Surrogate-model predictions

tetragonal Ga2AsP(100) [zincblende (110)]/tetragonal HgCdTe2(100) [zincblende (110)] interface | surrogate r2SCAN+rVV10 | work of separation (WoS): 0.62 J/m²
hexagonal WC(11-20)/orthorhombic Y4C5(110) interface | surrogate r2SCAN+rVV10 | work of separation (WoS): 2.91 J/m²